* SrF2(110) (Fm-3m)/GeTe(11-20) (R3m) heterostructure: ML-r²SCAN+rVV10 with HSE06 band edges valence band discontinuity ΔEv (positive if higher in SrF2) -4.84 eV
* amorphous Ca40Ti60: ML-r2SCAN (remark: a learned potential made the glass) energy of formation from the elements 0.29 eV/atom
* W(110) on B-ended HfB2(0001) (aluminium diboride structure): ML-r²SCAN+rVV10 (remark: this method failed a lab check) ideal work of separation 6.16 J/m2
* amorphous Zn0.74Ti0.26O1.26: ML-r2SCAN (remark: a learned potential made the glass) total dielectric constant (electronic + ionic) 17.2
* CaAgAsO4 (space group Cmcm): ML-HSE06 ε_inf 3.30
* Ba3Cu2O5 (space group Immm), (011) face: ML-r2SCAN specific surface energy 0.71 J/m2
* Be2GeO4 (space group Pnnm): ML-r²SCAN+U and HSE06 low-frequency dielectric constant 11.5
* Ti5AlNi2O2 (space group Fmmm): ML-r2SCAN plasma energy ħω_p 2.24 eV
* TaOIBrCl (space group C2/m): ML-HSE06 ε_inf 4.64
* Ca16ZrSn15O48 (space group I4/m): ML-HSE06 ΔEf -2.35 eV/atom
* amorphous Mg0.83Te0.17O1.17: ML-r²SCAN+rVV10 (remark: a learned potential made the glass) material density 3.81 g/cm^3
* Ba3SbN (space group P63/mmc), C on N's site: ML-r²SCAN+rVV10 with HSE06 band edges (remark: further charges may be stable) (0/−1) thermodynamic transition level above the valence band edge 0.80 eV
* SrCuGa6 (space group P4/mmm), (100) face: ML-r2SCAN specific surface energy 0.85 J/m2
* amorphous Ge18Sb19Si18Te45: ML-HSE06 (remark: a learned potential made the glass) predicted Eg excluding tail states 1.40 eV
* Ag2InGa6 (space group I4/mcm): ML-r2SCAN predicted band gap 0.00 eV
* CaGa2 (space group P6/mmm): ML-r2SCAN bulk resistivity at room temperature 23.8 uOhm cm
* RuIn3(101) (P4_2/mnm) with a NdTe(100) (Fm-3m) overlayer, lattice match 4: ML-r²SCAN+rVV10 (remark: this method failed a lab check) ideal work of separation 1.37 J/m2
* Mo(110) on WO3(010) (monoclinic tungsten trioxide structure): ML-r²SCAN+rVV10 with HSE06 band edges Schottky barrier to the conduction band -0.13 eV
* carbon (space group P6_3/mmc), dilute substitutional oxygen atom: ML-r²SCAN+rVV10 enthalpy of solution from the pure element 3.23 eV
* amorphous Zr0.96Al0.04O1.98: ML-r2SCAN (remark: a learned potential made the glass) total dielectric constant (electronic + ionic) 23.7
* amorphous La38Al34Ti19Y9 oxide: ML-r²SCAN+rVV10 (remark: a learned potential made the glass) energy of formation from the elements -3.53 eV/atom
* amorphous Sb12Se74Si14: ML-r²SCAN+D3 (remark: a learned potential made the glass) form. energy -0.19 eV/atom
* Pt2Co (space group P6_3/mmc), (10-10) face: ML-RPBE energy of nitrogen adsorption with the revised Perdew–Burke–Ernzerhof (RPBE) functional 0.49 eV
* La2LuB3N6 (space group P-1), (21-2) face: ML-r2SCAN specific surface energy 1.26 J/m2
* amorphous Ge60S12Se28: ML-r²SCAN+rVV10 (remark: a learned potential made the glass) energy of formation from the elements -0.05 eV/atom
* LiMgRhH6 (space group P-43m): ML-r2SCAN ε_inf 4.57
* K2WMo2O10 (space group P2_12_12_1): ML-r²SCAN+U+rVV10 shear modulus of elasticity 21.5 GPa
* SnPtWSe6 (space group P4/mmm), (101) face: ML-r2SCAN r²SCAN ΔE_ads(H) -0.26 eV
* Pd5Au4Sn (space group P4/m), (100) face: ML-r2SCAN WF 4.88 eV
* Na3La5Cl18 (space group P-6): ML-r²SCAN+rVV10 CBM effective mass 27.4 m_e
* Li2BiGeO3N (space group Ama2): ML-r2SCAN CBM effective mass 0.66 m_e
* Na2(SO3)(SO4) (space group Cm): ML-r2SCAN (remark: without LO-TO splitting) highest Γ-point phonon frequency 1299 cm^-1